ML-DFT-r2SCAN predicts that Ca5Ga2O3N2 (space group I4/mmm) has an estimated E_gap of 0.00 eV.
ML-DFT-HSE06 gives amorphous As₂₈Ge₉Si₆₃ (remark: a learned potential made the glass) an estimated bandgap without tail states of 1.98 eV.
ML-PBEsol+SOC predicts that Y₅Bi₄Te (space group I4/m) has an electrical resistivity at 300 K of 23.9 uOhm cm.
ML-DFT-r2SCAN gives the Ni/In₂AsP(110) interface a γ_int of 0.41 J/m2.